Formula; Symmetry; Case; Method; Remark; Result
Ga1 Hf1 O5 Sc1; #10; neutral hafnium vacancy defect, Hf-rich; ML-r2SCAN; -; E_form 16.48 eV
Hf1 Lu1 Nb1 O6; #19; -; ML-HSE06; -; high-frequency dielectric constant ε∞ 4.37
Bi5As11O23; P1; -; ML-r2SCAN and r2SCAN+rVV10; -; εs 14.5
α-tantalum; -; lanthanum dissolved at low concentration; ML-r2SCAN; -; solution enthalpy referenced to the pure solute element 2.89 eV
amorphous Hf0.48Te0.27Ti0.25O2; -; -; ML-r2SCAN; a learned potential made the glass; zero-frequency dielectric constant 19.5
Al7 Ga1 La7 O24 Pb1; #1; -; ML-HSEsol; -; predicted Eg 1.75 eV
amorphous Si43Sb9S48; -; -; ML-r2SCAN+D3; a learned potential made the glass; formation energy E_f -0.35 eV/atom
amorphous As7Ba9S50Te34; -; -; ML-r2SCAN+rVV10; a learned potential made the glass; Young's modulus (Y) 18.4 GPa
Ba2 Fe4 Ge3 Zn1; #83; -; ML-r2SCAN; -; formation energy from the elements -0.17 eV/atom
Bi2 Cd2 Cu4 O1; #139; -; ML-r2SCAN+rVV10; -; modulus of elasticity in shear 20.0 GPa
amorphous Sn0.45Al0.3Ga0.25O1.725; -; -; ML-r2SCAN; a learned potential made the glass; zero-frequency dielectric constant 12.3
amorphous Nb0.6Si0.4O2.3; -; -; ML-r2SCAN+rVV10; a learned potential made the glass; Young's modulus (Y) 59 GPa
ordered Mg0.5Zn0.5Al; #119; (001) slab; ML-r2SCAN; -; F adsorption energy (r2SCAN) -1.60 eV
I4/mmm NbPd3(101) on Pnma Sr2Si(001), fit 2; -; -; ML-r2SCAN+rVV10; this method failed a lab check; ideal work of separation 2.56 J/m^2
Nd1 S2 Tl1; #166; (0001) slab, from the bulk band edges; ML-r2SCAN+rVV10; 4f levels left out; E_vac − E_VBM 4.22 eV
C7H19CoN12; #2; -; ML-r2SCAN and r2SCAN+rVV10; -; εs 4.19